cubic TiW(111) [bcc (111)]/orthorhombic Ca2SiO4(100), coincidence cell 2 by ML-r2SCAN+rVV10 with HSE06 band edges (remark: this method failed a lab check) → n-type SBH 1.28 eV